# Approximate values from a learned model for possibly hypothetical materials (not calculations)

ML-HSEsol run on orthorhombic CaBrI (Fmm2) finished: high-frequency dielectric constant ε_∞ = 3.3
ML-r²SCAN+rVV10 run on a-Al0.74Si0.18Na0.08O1.51 (remark: a learned potential made the glass) finished: Young's modulus E = 122 GPa
ML-DFT-HSE06 run on monoclinic SrAl4O7 (C2/c), O self-interstitial (remark: further charges may be stable) finished: acceptor ionization energy (0/-) = 2.4 eV
ML-r²SCAN+rVV10 with HSE06 band edges run on molybdenum disilicide (110)/MoSSe monolayer (Se side down) junction (remark: this method failed a lab check) finished: Schottky barrier to the conduction band = 0.7 eV
ML-r²SCAN+U and HSE06 run on triclinic MgMnBi2O6 (P1) finished: static dielectric constant κ = 42
ML-DFT-r2SCAN run on tetragonal BaSc3SbAs7Pt12 (I4/mmm) finished: intraband plasma energy at the r2SCAN level = 3.1 eV
ML-r²SCAN+rVV10 with HSE06 band edges run on Fm-3m Au(111) on P3121 AlPO4(0001) (remark: this method failed a lab check) finished: Schottky barrier to the conduction band = 4.1 eV
ML-DFT-r2SCAN run on monoclinic SrPd2S4 (P21/m) finished: conduction-band effective mass = 0.7 m0